A fitted model's guesses (not simulated directly).

InAs0.375P0.625/In0.5Al0.5As0.75Sb0.25 on InP(001) by ML-HSE06 + SOC (remark: this method failed a lab check) → CBO (In0.5Al0.5As0.75Sb0.25 relative to InAs0.375P0.625) 0.47 eV
Si0.34375Ge0.65625/Si0.8125Ge0.1875 on Ge(110) by ML-HSE06 + SOC (remark: this method failed a lab check) → CBO (Si0.8125Ge0.1875 relative to Si0.34375Ge0.65625) -0.30 eV
ZnCdSe (Zn fraction 0.4375)/InGaP (In fraction 0.875) heterojunction grown on Zn0.375Cd0.625Se(001) by ML-HSE06 + SOC (remark: this method failed a lab check) → CBO (In0.875Ga0.125P relative to Zn0.4375Cd0.5625Se) 0.07 eV
GaAsSb (Sb fraction 0.8125)/AlSb heterojunction grown on AlSb(110) by ML-HSE06 + SOC (remark: this method failed a lab check) → CBO (AlSb relative to GaAs0.1875Sb0.8125) 0.92 eV